Calculated results with some random noise added

| Crystal | Symmetry | Case | Theory | Trap level Et − Ev (-1/-3) [eV] |
|---|---|---|---|---|
| hafnium oxide | Pca2_1, #29 | Mg–Sc complex (Mg_{Hf}–Sc_{Hf}) | approximate DFT-HSE06 | 1.68 |